Formula	Symmetry	Method	Magnetic moment [μB/atom]
SrCa3Cl2F6	Pnma	ML-r2SCAN+rVV10	0.000
Ba2BeP2	Ibam	ML-HSE06 hybrid DFT	0.000
Mn2FeInTe	P4/mmm, tetragonal	ML-r2SCAN meta-GGA	0.001
GeTa2O6	P4	ML-r2SCAN meta-GGA	0.000
GeB2O5	Pnma, orthorhombic	ML-r2SCAN+rVV10	0.000
Rb2MnRhH6	P-3m1, trigonal	ML-r2SCAN meta-GGA	0.000
SrZnGePdS6	P2_1/c, monoclinic	ML-r2SCAN meta-GGA	0.000
Al7Co3Ge3B3	P-3m1, trigonal	ML-DFT (PBEsol)	0.000
Ca3WO6	Cm, monoclinic	ML-vdW-DF-cx	0.000
BeGa2As2Se	P3m1, trigonal	ML-r2SCAN+rVV10	0.000
Zr5B4	Immm, orthorhombic	ML-r2SCAN meta-GGA	0.001
LaYGa2O6	R3, rhombohedral	ML-r2SCAN meta-GGA	0.000